Machine-learning estimates, not calculations

| Crystal | Method | Remark | Result |
|---|---|---|---|
| monoclinic Sr₂Ru₃O₁₀(101̄) with a tetragonal CoPt(100) overlayer | ML-predicted r²SCAN+rVV10 | - | work per unit area to separate the interface into two free surfaces 3.35 J m⁻² |
| Pd(111)/GaN(101̄0) interface | ML-predicted r²SCAN+rVV10 | this method failed its lab check | reversible work per unit area to separate the interface into two free surfaces 2.37 J m⁻² |
| tetragonal Hf₃Te₂(001) with a trigonal Ta₂C(0001) overlayer | ML-predicted r²SCAN+rVV10 | - | work per unit area to separate the interface into two free surfaces 1.76 J m⁻² |
| cubic ZnS(100) with an α-Al(100) overlayer | ML-predicted r²SCAN+rVV10 | this method failed a lab check: work of separation | work per unit area to separate the interface into two free surfaces 0.92 J m⁻² |
| hexagonal Hf₅Ge₃(101̄0) with a tetragonal CoPt(100) overlayer | ML-predicted r²SCAN+rVV10 | - | work per unit area to separate the interface into two free surfaces 4.74 J m⁻² |
| P4/mbm V3B2(201) on P4/nmm AgLaOS(001) | ML-predicted r²SCAN+rVV10 | this method failed a lab check: work of separation | work per unit area to separate the interface into two free surfaces 2.27 J m⁻² |
| Pnma Ni2Ge(001) on P2/c MgWO4(110) | ML-predicted r²SCAN+rVV10 | this method failed a lab check: work of separation | work per unit area to separate the interface into two free surfaces 1.35 J m⁻² |
| β-Mn-type Mo₃Al₂C(100) with a cubic CoAl(100) overlayer | ML-predicted r²SCAN+rVV10 | - | work per unit area to separate the interface into two free surfaces 5.57 J m⁻² |
| cubic Si(111) with a hexagonal Hf₅Ge₃(0001) overlayer | ML-predicted r²SCAN+rVV10 | this method failed a lab check: work of separation | work per unit area to separate the interface into two free surfaces 3.27 J m⁻² |
| Pnma Co2Si(101) on P-421c Pd4Se(110) | ML-predicted r²SCAN+rVV10 | - | work per unit area to separate the interface into two free surfaces 3.84 J m⁻² |
| cubic ZrRu(110) with a fcc Pt(100) overlayer | ML-predicted r²SCAN+rVV10 | - | work per unit area to separate the interface into two free surfaces 5.6 J m⁻² |
| cubic SrHg(111) with a CsCl-type PrHg(111) overlayer | ML-predicted r²SCAN+rVV10 | - | work per unit area to separate the interface into two free surfaces 2.01 J m⁻² |